Estimates, from a fitted model

# ML-estimated band gap E_g [electronvolts]; ML-estimated highest phonon frequency [cm⁻¹]; ML-estimated thermal conductivity [W/(m K)]; ML-estimated Debye temperature [K]; ML-estimated enthalpy of formation from the elements [eV/atom]
HgSm2S4 2.03, 330, 1.38, 213, -1.7
K2RuO3 0.68, 693, 2.41, 293, -1.5
LaCd3Si3N7 2.91, 964, 4.41, 476, -0.9
Al0.16In0.84P 1.78, 401, 11.4, 319, -0.41
P63mc FeZnIr3S8 0.98, 415, 4.98, 321, -0.57
Li3In0.5Ga0.5N2 2.70, 651, 5.6, 616, -0.60
LiBiSe2 0.21, 218, 0.81, 204, -0.73
Ce0.2Tb0.8HSe 1.41, 875, 2.35, 315, -1.6
BiHg4P3.5Br2.5 1.46, 371, 0.72, 150, -0.29
CrI2Lu2O11 2.72, 943, 1.30, 281, -1.9
Fe2Pb3N4 0.40, 685, 7.7, 224, 0.15
Pnma Zr0.22Ti0.78SnSe3 0.69, 293, 0.81, 200, -0.9
TaAgSe1.92P0.08O7 3.50, 974, 1.53, 318, -1.5
K1.5Rb1.5Ga3Ge7S20 3.13, 465, 1.00, 248, -0.8
MoSe1.6Te0.4 1.44, 349, 16.8, 242, -0.68
CsF12KSb2 6.57, 662, 1.50, 172, -2.7
BS0.09N0.91 5.33, 1515, 42.0, 946, -1.3
Cs2KBr2I 6.04, 113, 0.65, 130, -2.0
GaZnSe3Ag 1.89, 268, 0.92, 223, -0.63
RbEuPSe4 1.93, 404, 0.91, 154, -1.2
HgNi2GeTe4 0.38, 233, 1.22, 167, -0.21
P21 K3Nd(AsO4)2 5.17, 883, 1.58, 340, -2.3
AgAlGeSe4 2.22, 364, 0.71, 215, -0.57
GdCo0.6Cu0.4O2.968 1.20, 632, 4.27, 397, -2.5
Cs2Hg2Te3 1.85, 175, 0.323, 107, -0.71
BeInSbS 1.26, 560, 6.8, 285, -0.42
CsZr0.7W1.3O6 3.60, 1000, 1.63, 296, -2.7
CeAl0.7V2Bi0.3O8 1.98, 967, 2.12, 409, -2.9
CoCl2.96Br0.04 2.19, 380, 1.69, 224, -0.8
Tl2GeCl6 3.78, 350, 0.61, 152, -1.1
Cmcm CuBiSBr2 1.13, 284, 0.72, 173, -0.55
strontium hafnium selenide (Pnma) 1.51, 239, 1.00, 231, -1.8